Q: What does ML-DFT-r2SCAN give for a neutral missing O atom in Ca2Ti11O24 in No. 1 (O-rich)?
A: The energy of formation is 4.5 eV.

Task: estimate the ML-DFT-r2SCAN result for a neutral missing Y atom in Y5Hf2Ag2TeSe3 in No. 140 (Y-rich).
Answer: energy of formation 1.7 eV

Q: What does ML-DFT-r2SCAN give for a neutral missing Se atom in Zn8Se7S in No. 216 (Se-rich)?
A: The energy of formation is 3.8 eV.

Q: What does ML-DFT-r2SCAN give for a neutral missing Ti atom in MgPdTi2 in No. 139 (Ti-rich)?
A: The energy of formation is 1.7 eV.

Task: estimate the ML-DFT-r2SCAN result for a neutral missing O atom in Ga3AlO6 in No. 15 (O-rich).
Answer: energy of formation 4.6 eV

Task: estimate the ML-DFT-r2SCAN result for a neutral missing Fe atom in Fe6H in No. 123 (Fe-rich).
Answer: energy of formation 1.5 eV

Q: What does ML-DFT-r2SCAN give for a neutral missing Ca atom in SrCa2LaIn18Pd2 in No. 164 (Ca-rich)?
A: The energy of formation is 2.2 eV.

Task: estimate the ML-DFT-r2SCAN result for a neutral missing O atom in Si5Pa6O25 in No. 1 (O-rich).
Answer: energy of formation 4.4 eV

Q: What does ML-DFT-r2SCAN give for a neutral missing Fe atom in Mn10Fe3Cu4C5 in No. 146 (Fe-rich)?
A: The energy of formation is 1.2 eV.

Q: What does ML-HSE06+D3 give for a neutral S vacancy in Ag3AsS3 in R3c (S-rich)?
A: The energy of formation is 1.4 eV.

Task: estimate the ML-r2SCAN+U result for a neutral O vacancy in MgV2O4 in Cmcm (O-rich).
Answer: energy of formation 5.9 eV

Task: estimate the ML-DFT-r2SCAN result for a neutral missing Hf atom in HfTa2W4 in No. 1 (Hf-rich).
Answer: energy of formation 4.0 eV

Q: What does ML-r2SCAN+rVV10 give for a neutral Te vacancy in GaMoTe2 in Cmmm (Te-rich)?
A: The energy of formation is 2.4 eV.

Q: What does ML-DFT-r2SCAN give for a neutral missing Pd atom in CePd2Sn3 in No. 57 (Pd-rich)?
A: The energy of formation is 1.5 eV.

Task: estimate the ML-DFT-r2SCAN result for a neutral missing Rh atom in Rh2Te in No. 62 (Rh-rich).
Answer: energy of formation -0.1 eV

Q: What does ML-r2SCAN+rVV10 give for a neutral missing Mg atom in Mg2SSe in No. 160 (Mg-rich)?
A: The energy of formation is 6.0 eV.

Q: What does ML-DFT-r2SCAN give for a neutral missing Sc atom in ScCu12 in No. 139 (Sc-rich)?
A: The energy of formation is 3.3 eV.

Task: estimate the ML-DFT-r2SCAN result for a neutral missing N atom in ScHfN2 in No. 166 (N-rich).
Answer: energy of formation 4.4 eV

Task: estimate the ML-DFT-r2SCAN result for a neutral Ge vacancy in Ni4Ge3Si in P21/m (Ge-rich).
Answer: energy of formation 1.4 eV

Q: What does ML-DFT-r2SCAN give for a neutral missing Al atom in WAl10 in No. 227 (Al-rich)?
A: The energy of formation is 0.9 eV.

Q: What does ML-DFT-r2SCAN give for a neutral missing Ce atom in CeB2C2 in No. 127 (Ce-rich)?
A: The energy of formation is 3.5 eV.

Q: What does ML-DFT-r2SCAN give for a neutral missing Ru atom in RuIrSb6 in No. 12 (Ru-rich)?
A: The energy of formation is 2.0 eV.

Task: estimate the ML-DFT-r2SCAN result for a neutral C vacancy in HfTi3C4 in Pm-3m (C-rich).
Answer: energy of formation 0.6 eV

Task: estimate the ML-DFT-r2SCAN result for a neutral missing Ga atom in ScVRh4Ga2 in No. 81 (Ga-rich).
Answer: energy of formation 2.5 eV